Surrogate-model predictions

monoclinic HfO₂, lanthanum on the hafnium site complexed with a nitrogen interstitial defect
functional: ML-predicted HSE06
binding energy (positive if they attract) (La_Hf(0) + N_i(+3) → La_Hf–N_i(+3)): 0.79 eV